Estimated by a model fitted to DFT

Compound; Symmetry; Case; Method; Result
monoclinic ZrO2; -; nearest-neighbour pair of substitutional Mn on the Zr site and Ca substituting for Zr; ML-predicted HSE06; binding energy (attraction positive) for Ca_Zr(-2) + Mn_Zr(0) → Ca_Zr–Mn_Zr(-2) 0.28 eV
diamond cubic Si; -; first-neighbour pair formed by a single Mn interstitial and one N atom in place of a host Si atom; ML-HSE06; energy gain upon N_Si(-1) + Mn_i(+1) → N_Si–Mn_i(0) 2.25 eV
HfZrO4; Pc; nearest-neighbor pair of Sr on the Zr site and substitutional Al on the Hf sublattice, an ordered alloy; ML-predicted HSE06; neutral-state association energy 1.39 eV
cubic BN; -; C on B's site next to interstitial Li; ML-predicted HSE06; binding energy (positive if they attract) (C_B(+1) + Li_i(+1) → C_B–Li_i(+2)) -0.67 eV